Formula  Method  Interface energy E_int [J/m^2]
film of Hf5Ge3 on AlSb (001)  ML-r2SCAN  0.80
film of HfNi2Si2 on GaN (0001)  ML-r2SCAN  0.29
film of NbPtSi on AlGaN2 (0001)  ML-r2SCAN  1.98
YGa on SiGe(110)  ML-r2SCAN  -0.12
film of ZrRuSi on In2AsP (001)  ML-r2SCAN  0.40
film of ScSe on BP (001)  ML-r2SCAN  0.54
film of NiGe on Ga2AsP (001)  ML-r2SCAN  1.15
TaRu on Si(001)  ML-r2SCAN  0.04
film of Hf5Si3 on Si (100), with segregated C  ML-r2SCAN  0.94
film of TaRh3 on Ge (111)  ML-r2SCAN  0.47
film of Fe on In2AsP (001)  ML-r2SCAN  2.72
film of CaAg on β-Ga2O3 (100)  ML-r2SCAN  -3.39